Machine-learning estimates, not calculations

With ML-predicted r²SCAN+rVV10, we obtain for Fm-3m TaC(100) on Cmcm VB(111) a work of separation of 3.1 J/m².

With ML-predicted r²SCAN+rVV10, we obtain for Pnma ZrPtGe(001) on P-3m1 SrMg2As2(10-11) (remark: this method failed a lab check: work of separation) a work of separation of 1.47 J/m².

Calculations on Pnma SrCaSi(001) on P63/mmc WS2(0001) with ML-predicted r²SCAN+rVV10 yield a work of separation of 0.75 J/m².

Calculations on the Cu₃Au(100)/Mg(0001) interface with ML-predicted r²SCAN+rVV10 yield a work of separation of 2.55 J/m².

With ML-predicted r²SCAN+rVV10, we obtain for I-42d SiO2(100) on R-3m BaTiF6(01-12) a work of separation of 2.07 J/m².

Calculations on the InGaN₂(110) [wurtzite (10-10)]/KErTe₂(101̄1) interface with ML-predicted r²SCAN+rVV10 yield a work of separation of 0.77 J/m².

Calculations on Mo(110) bonded to LiGaO₂(100) (β-NaFeO2 type) with ML-predicted r²SCAN+rVV10 (remark: this method failed a lab check: a work of adhesion's change between two substrates) yield a work of separation of 2.64 J/m².

Calculations on Re(0001) bonded to BaO-terminated BaZrO₃(001) (cubic perovskite type) with ML-predicted r²SCAN+rVV10 (remark: this method failed a lab check: a work of adhesion's change between two substrates) yield a work of separation of 0.82 J/m².

With ML-predicted r²SCAN+rVV10, we obtain for Pnma Cd2GeAs4(001) on I-42d CaGeN2(110) a work of separation of 0.92 J/m².

With ML-predicted r²SCAN+rVV10, we obtain for the Ta₂Ni(211)/PdCu₃(110) interface a work of separation of 4.5 J/m².

With ML-predicted r²SCAN+rVV10, we obtain for the MoGe₂(101)/Ta(110) interface a work of separation of 4.11 J/m².

Calculations on the Cu₂ZnGeS₄(001)/4H SiC(112̄0) interface with ML-predicted r²SCAN+rVV10 yield a work of separation of 1.4 J/m².

Calculations on the ZrSi(001)/Ru(101̄0) interface with ML-predicted r²SCAN+rVV10 yield a work of separation of 4.4 J/m².

Calculations on the Ir₃Ge₇(110)/PbF₂(110) interface with ML-predicted r²SCAN+rVV10 (remark: this method failed a lab check: work of separation) yield a work of separation of 1.06 J/m².

With ML-predicted r²SCAN+rVV10, we obtain for the Pt(100)/hexagonal La(0001) interface a work of separation of 4.83 J/m².

Calculations on Sr(001) bonded to B-terminated MoB₂(0001) (rhombohedral MoB₂ type) with ML-predicted r²SCAN+rVV10 (remark: this method has passed no lab check, and failed one on pairs that react) yield a work of separation of 2.63 J/m².